trigonal gallium metaphosphate (P-3c1) by ML-r²SCAN => electron mass (along c) 0.57 m_e
orthorhombic VN2Cl (Cmcm) by ML-r²SCAN+U+rVV10 => electron mass (along c) 1.86 m_e